Q: What does ML-r2SCAN+rVV10 give for K10La2Se9Cl10 [Cmm2]?
A: The hole effective mass is 3.2 m₀.

Q: What does ML-r2SCAN+U give for ErNi2ScO5 [Cmcm]?
A: The hole effective mass is 1.86 m₀.